Machine-learning estimates, not calculations

the CoAl(110)/Ti-terminated Ti2SC(0001) (211 MAX type) interface was studied in surrogate r2SCAN+rVV10 (remark: this method has passed no lab check, and failed one on pairs that react), where its work of separation equals 4.56 J/m^2.
fcc Au(111) on top of orthorhombic Pd3Te2(110) was studied in surrogate r2SCAN+rVV10, where its work of separation equals 1.81 J/m^2.
tetragonal CuMnAs(001) on top of rhombohedral SrSn2As2(0001) was studied in surrogate r2SCAN+rVV10, where its work of separation equals 1.4 J/m^2.
orthorhombic Ni3B(010) on top of tetragonal ZrH2(101) was studied in surrogate r2SCAN+rVV10, where its work of separation equals 3.48 J/m^2.
Within surrogate r2SCAN+rVV10, rock-salt NdSb(100) on top of α-V3S(110) is found to have a work of separation of 1.81 J/m^2.
Pm-3m YPt3(111) on P-62m Pt2Ge(11-21) was studied in surrogate r2SCAN+rVV10, where its work of separation equals 3.1 J/m^2.
cubic DyH2(110) on top of C15 YNi2(111) was studied in surrogate r2SCAN+rVV10, where its work of separation equals 2.17 J/m^2.
rhombohedral Ga2O3(0001) on top of tetragonal Pb2ZrTiO6(110) [perovskite (100)] was studied in surrogate r2SCAN+rVV10, where its work of separation equals 1.93 J/m^2.
Within surrogate r2SCAN+rVV10, orthorhombic SnS(100) on top of SiC(110) [F-43m] is found to have a work of separation of 1.52 J/m^2.
Within surrogate r2SCAN+rVV10, the Au(001)/B-terminated MgB2(10−14) (aluminium diboride type) interface (remark: this method has passed no lab check, and failed one on pairs that react) is found to have a work of separation of 2.45 J/m^2.
bcc V(100) on top of fluorite ThO2(110) was studied in surrogate r2SCAN+rVV10 (remark: this method failed a lab check: work of separation), where its work of separation equals 1.66 J/m^2.
Pm-3m HfIr3(111) on Fddd TiSi2(010) was studied in surrogate r2SCAN+rVV10, where its work of separation equals 4.66 J/m^2.
Fm-3m Rh(111) on Pmn21 WTe2(001) was studied in surrogate r2SCAN+rVV10, where its work of separation equals 1.67 J/m^2.
cubic ZrMo2(111) on top of triclinic CaGe2O5(010) was studied in surrogate r2SCAN+rVV10 (remark: this method failed a lab check: work of separation), where its work of separation equals 2.67 J/m^2.
Within surrogate r2SCAN+rVV10, hexagonal CdS(0001)A on top of rhombohedral Sb2Te2Se(0001) is found to have a work of separation of 0.22 J/m^2.
Within surrogate r2SCAN+rVV10, cubic LaZn(100) on top of hexagonal Li3As(0001) (remark: this method failed a lab check: work of separation) is found to have a work of separation of 1.09 J/m^2.